Estimates from a network trained on simulations for known or invented materials (not first-principles results):

Calculations on MgPd5Ga [P4/mmm] with ML-DFT (r2SCAN) yield a bulk modulus of 143 GPa.

With ML-r2SCAN+rVV10 with HSE06 band edges, we obtain for P4/nmm SnO(001) on P42/mnm CoF2(100) a valence offset (film less substrate) of 2.65 eV.